Estimates for ideal, clean interfaces

formula & functional & remark & interfacial work of separation [J/m^2] \\
\hline
In(110)/RuGa$_{2}$(001) stack & ML-predicted r²SCAN+rVV10 & this method failed a lab check: work of separation & 1.99 \\
PdSb$_{2}$(110)/MgF$_{2}$(110) stack & ML-predicted r²SCAN+rVV10 & this method failed a lab check: work of separation & 0.53 \\
Ho$_{2}$O$_{2}$Se(0001)/trigonal La$_{2}$O$_{3}$(0001) stack & ML-predicted r²SCAN+rVV10 & - & 2.22 \\
Fe(110)/Ir$_{4}$Si$_{5}$(001) stack & ML-predicted r²SCAN+rVV10 & - & 3.87 \\
Nb$_{4}$O$_{5}$(201)/MgBr$_{2}$(0001) stack & ML-predicted r²SCAN+rVV10 & this method failed a lab check: work of separation & 0.39 \\
Cd$_{2}$GeAs$_{4}$(100)/KNdS$_{2}$(0001) stack & ML-predicted r²SCAN+rVV10 & - & 0.39 \\
TiO2-terminated SrTiO$_{3}$(001)–Mg(0001) interface & ML-predicted r²SCAN+rVV10 & this method failed a lab check: a work of adhesion's change between two substrates & 1.3 \\
R-3m Ba2PCl(10-14) on P21/c Ag2SiS3(001) & ML-predicted r²SCAN+rVV10 & - & 0.97 \\
hexagonal MoS$_{2}$(0001)/PbO(100) stack & ML-predicted r²SCAN+rVV10 & - & 0.3 \\
P63/mmc Ta2AlC(0001) on F-43m TbNiSb(100) & ML-predicted r²SCAN+rVV10 & this method failed a lab check: work of separation & 3.22 \\
SrAg$_{5}$(10$\bar{1}$0)/BeO$_{2}$H$_{2}$(001) stack & ML-predicted r²SCAN+rVV10 & this method failed a lab check: work of separation & 0.77 \\
YB$_{2}$(10$\bar{1}$1)/AlF$_{3}$(0001) stack & ML-predicted r²SCAN+rVV10 & this method failed a lab check: work of separation & 1.33 \\
I41/amd Sn(101) on I4/mmm Bi2O2Se(112) & ML-predicted r²SCAN+rVV10 & this method failed a lab check: work of separation & 0.66 \\
Au(111)/HfW$_{2}$(111) stack & ML-predicted r²SCAN+rVV10 & - & 4.36 \\
P6/mmm La10Si8O3(10-10) on I4/mcm Ir3Si(101) & ML-predicted r²SCAN+rVV10 & - & 3.65 \\
ZrB$_{2}$(0001)/CaTiO$_{3}$(001) stack & ML-predicted r²SCAN+rVV10 & this method failed a lab check: work of separation & 2.65 \\
Ta(100)/La$_{2}$Sn$_{2}$O$_{7}$(100) stack & ML-predicted r²SCAN+rVV10 & this method failed a lab check: work of separation & 3.42 \\
ZrMo$_{2}$(100)/CoSi$_{2}$(110) stack & ML-predicted r²SCAN+rVV10 & - & 4.59 \\
P-3m1 PtSe2(0001) on R-3m Ca2AsI(10-11) & ML-predicted r²SCAN+rVV10 & this method failed a lab check: work of separation & 0.38 \\
LiCoO2(0001)/La2Pd2O5(110) interface & ML-predicted r²SCAN+rVV10 & - & 1.48 \\
PtCoO$_{2}$(01$\bar{1}$2)/V$_{2}$C(111) stack & ML-predicted r²SCAN+rVV10 & - & 3.65 \\
Yb(100)/MoGe$_{2}$(101) stack & ML-predicted r²SCAN+rVV10 & - & 2.56 \\
HfB$_{2}$(0001)/Bi(01$\bar{1}$2) stack & ML-predicted r²SCAN+rVV10 & - & 2.88 \\
Pt(111)/Y$_{5}$Si$_{3}$(0001) stack & ML-predicted r²SCAN+rVV10 & - & 4.06 \\
Fm-3m Ir(100) on R3m BaTiO3(11-20) & ML-predicted r²SCAN+rVV10 & this method failed a lab check: work of separation & 1.64 \\
Fddd Ag2SeO4(001) on P-3m1 Ba5Nb4O15(0001) & ML-predicted r²SCAN+rVV10 & - & 0.69 \\
ScPd$_{3}$(100)/Ta$_{3}$S$_{2}$(010) stack & ML-predicted r²SCAN+rVV10 & - & 1.58 \\
Bi(01$\bar{1}$5)/hexagonal C(0001) stack & ML-predicted r²SCAN+rVV10 & - & 0.28 \\
CoO(100)/LaYO$_{3}$(100) stack & ML-predicted r²SCAN+rVV10 & - & 1.14 \\
TaNi$_{2}$(001)/FeRh(110) stack & ML-predicted r²SCAN+rVV10 & - & 4.01 \\
Cmcm TaB(010) on R-3m PtCoO2(0001) & ML-predicted r²SCAN+rVV10 & - & 7 \\
P4/mbm Nb3B2(111) on P-3m1 PtTe2(0001) & ML-predicted r²SCAN+rVV10 & - & 2.14 \\